Q: What does ML-r²SCAN give for Ba2PtZn [P6_3/mmc, no. 194]?
A: The electron-phonon resistivity at 300 K is 40.5 μΩ-cm.

Task: estimate the ML-r²SCAN result for Y9Te6MoSe2 [R3m, no. 160].
Answer: electron-phonon resistivity at 300 K 105 μΩ-cm

Q: What does ML-PBEsol + spin-orbit coupling give for MgAu2Zn [P63/mmc]?
A: The electron-phonon resistivity at 300 K is 8.9 μΩ-cm.

Q: What does ML-PBEsol give for Hf4Pb2C3 [R-3m]?
A: The electron-phonon resistivity at 300 K is 16.9 μΩ-cm.

Task: estimate the ML-r²SCAN result for BaCa2Pd [Cmcm, no. 63].
Answer: electron-phonon resistivity at 300 K 44.6 μΩ-cm

Task: estimate the ML-PBEsol result for Mg2Mn2Ga4FeIr [Cm].
Answer: electron-phonon resistivity at 300 K 72 μΩ-cm

Q: What does ML-PBEsol give for In5Ni5IrPd2 [Pmm2, no. 25]?
A: The electron-phonon resistivity at 300 K is 16.0 μΩ-cm.

Q: What does ML-r²SCAN give for LiBe [Fd-3m, no. 227]?
A: The electron-phonon resistivity at 300 K is 7.8 μΩ-cm.

Q: What does ML-r²SCAN give for ZrP (zirconium monophosphide) [P6_3/mmc, no. 194]?
A: The electron-phonon resistivity at 300 K is 30.1 μΩ-cm.

Task: estimate the ML-r²SCAN result for V4C3N [R-3m, no. 166].
Answer: electron-phonon resistivity at 300 K 43.6 μΩ-cm

Q: What does ML-r²SCAN give for Cr2S [P-3m1, no. 164]?
A: The electron-phonon resistivity at 300 K is 59 μΩ-cm.

Task: estimate the ML-r²SCAN result for Sr3Au7 [Cmmm, no. 65].
Answer: electron-phonon resistivity at 300 K 22.9 μΩ-cm